Calculated results with some random noise added

With approximate HSE06, we obtain for the first-neighbour pair formed by a single Sb atom replacing Ge and Sb occupying one Ge site in diamond-cubic Ge (Fd-3m) a binding energy (positive if they attract) (Sb_Ge(+1) + Sb_Ge(+1) + 2 e⁻ → Sb_Ge–Sb_Ge(0)) of -0.4 eV. With approximate HSE06, we obtain for the first-neighbour pair formed by Al on the Y sublattice and a single Zr atom replacing Y in bixbyite Y2O3 a defect-pair binding energy for Al_Y(+1) + Zr_Y(+1) → Al_Y–Zr_Y(+2) of -0.13 eV.